crystal & symmetry & system & method & work function φ [eV] \\
\hline
Ba2Ag2Au3 & Cmcm & (010) surface & ML-DFT-r2SCAN & 3.3 \\